Estimates for ideal, clean interfaces

According to surrogate r2SCAN+rVV10, orthorhombic Ag<sub>3</sub>Sn(100)/tetragonal Ti<sub>3</sub>Ge(110) has a work per unit area to separate the interface into two free surfaces of 2.23 J m-2.
According to surrogate r2SCAN+rVV10, rhombohedral Bi<sub>4</sub>Se<sub>3</sub>(0001)/rhombohedral Y<sub>2</sub>C(0001) has a work per unit area to separate the interface into two free surfaces of 2.55 J m-2.